orthorhombic NiSi(001)/monoclinic InTaO<sub>4</sub>(010) by ML-r2SCAN+rVV10 (remark: this method failed a lab check) => work of separation 2.0 J/m²